# Properties predicted by machine learning for real and hypothetical materials

* Sm2InTe (space group Cmcm): ML-r²SCAN absorption cross section per particle volume (C_abs/V) for a small sphere immersed in water, 700 to 1350 nm 9 μm²/μm³
* GeS2 (space group I-43m), phosphorus substituting for sulfur (P_S): ML-r2SCAN+rVV10, against HSE06's band edges deepest defect level measured from the nearest band edge 1.6 eV